Machine-learning estimates, not calculations

Q: What does ML-predicted HSE06 give for a complex of a Cr_i interstitial and an extra, interstitial sodium atom in monoclinic HfO2 (P21/c)?
A: The pair binding energy (Cr_i(+4) + Na_i(+1) → Cr_i–Na_i(+5)) is -0.58 eV.

Task: estimate the estimated HSE06 result for Ni at an interstitial site in the first coordination shell of a single Si atom replacing F in fluorite CaF2.
Answer: binding energy of the pair in charge state -3 0.6 eV

Q: What does ML-estimated HSE06 give for Cl on O's site next to Sr on Al's site in α-Al2O3?
A: The fixed-charge binding energy for Cl_O(+1) + Sr_Al(+2) → Cl_O–Sr_Al(+3) is 0.3 eV.

Task: estimate the estimated HSE06 result for the nearest-neighbour pair of the F-on-C substitution and one Se atom in place of a host Si atom in 4H-SiC (P63mc).
Answer: energy released by the reaction F_C(+1) + Se_Si(+1) → F_C–Se_Si(+2) 1.69 eV

Task: estimate the ML-estimated HSE06 result for the In_Si-V_Si complex in beta-Si3N4.
Answer: binding energy (positive if they attract) (In_Si(-1) + v_Si(-2) → In_Si–v_Si(-3)) -0.4 eV

Task: estimate the ML-estimated HSE06 result for H at an interstitial site next to P occupying one C site in diamond (C).
Answer: Fermi-level-dependent binding energy at the valence band's top -1.22 eV

Q: What does estimated HSE06 give for W replacing a Ga atom beside a Sn_In substitution in CuAu-I ordered InGaAs2 (P-4m2) (an ordered alloy)?
A: The binding energy (positive if they attract) (Sn_In(+1) + W_Ga(+1) → Sn_In–W_Ga(+2)) is -0.26 eV.

Task: estimate the estimated HSE06 result for the first-neighbour pair formed by an extra Na atom between lattice sites and interstitial Be in α-quartz SiO2.
Answer: binding energy for all-neutral constituents 0.63 eV

Task: estimate the surrogate HSE06 result for substitutional Te on the N site paired with a vacancy left by a missing Ga atom at nearest-neighbour distance in wurtzite GaN.
Answer: E_B (neutral) 5.98 eV

Task: estimate the ML-HSE06 result for the Ga_Zr-W_Zr pair in monoclinic ZrO2.
Answer: complex binding energy with E_F at the conduction band's bottom 0.01 eV

Q: What does ML-HSE06 give for the first-neighbour pair formed by an interstitial F atom and the Fe_i defect in bixbyite In2O3?
A: The binding energy for F_i(0) + Fe_i(+2) → F_i–Fe_i(+2) is 1.03 eV.

Task: estimate the estimated HSE06 result for substitutional Be on the In site with Be at a site normally held by Zn as its nearest neighbour in InGaZnO4 (P2/m) (an ordered alloy).
Answer: defect-pair binding energy for Be_In(+1) + Be_Zn(+1) → Be_In–Be_Zn(+2) 0.1 eV

Task: estimate the estimated HSE06 result for Ga at a site normally held by Zn and the Li_i defect side by side in wurtzite ZnO (P63mc).
Answer: charge-neutral pair binding energy -0.56 eV

Q: What does ML-HSE06 give for P substituting for Si beside Al replacing a Ge atom in zinc-blende SiGe (an ordered alloy)?
A: The equilibrium binding energy at the valence band's top is 0.68 eV.

Q: What does ML-predicted HSE06 give for an extra, interstitial Cl atom beside substitutional O on the Ti sublattice in rutile TiO2 (P42/mnm)?
A: The binding energy associated with O_Ti(-2) + Cl_i(0) → O_Ti–Cl_i(-2) is 1.43 eV.

Q: What does surrogate HSE06 give for silicon on the gallium site next to substitutional tellurium on the arsenic sublattice in zinc-blende GaAs (F-43m)?
A: The binding energy in the neutral charge state is -0.25 eV.

Q: What does ML-predicted HSE06 give for a complex of In at a Zn site and Ti in place of one Zn atom in zinc-blende ZnSe?
A: The binding energy for E_F pinned at the valence band's top is -0.64 eV.

Task: estimate the surrogate HSE06 result for the La_Al-Na_Al pair in wurtzite AlN.
Answer: binding energy (positive if they attract) (between neutral defects) 0.57 eV

Task: estimate the ML-predicted HSE06 result for aluminum replacing a molybdenum atom next to an extra, interstitial fluorine atom in 2H-MoS2.
Answer: defect-pair binding energy for Al_Mo(-1) + F_i(-1) + h⁺ → Al_Mo–F_i(-1) 0.36 eV

Task: estimate the estimated HSE06 result for Cd on Ga's site next to interstitial O in β-Ga2O3.
Answer: binding energy (positive if they attract) (between neutral defects) 1.25 eV

Task: estimate the ML-HSE06 result for one Sb atom in place of a host Ge atom in the first coordination shell of Lu on the Ge sublattice in rutile GeO2.
Answer: Fermi-level-dependent binding energy at the conduction band's bottom 0.42 eV

Task: estimate the ML-HSE06 result for N on O's site next to Re on Mg's site in MgO (Fm-3m).
Answer: association energy for N_O(-1) + Re_Mg(-1) → N_O–Re_Mg(-2) 0.11 eV

Q: What does estimated HSE06 give for Hf substituting for In as a nearest neighbour of a single F atom replacing P in zinc-blende InP (F-43m)?
A: The binding energy with pair and constituents neutral is 0.57 eV.

Task: estimate the estimated HSE06 result for the F_i defect and Si at a site normally held by Sn side by side in litharge-type SnO.
Answer: stabilization energy of the pair in Si_Sn(0) + F_i(-1) → Si_Sn–F_i(-1) 0.18 eV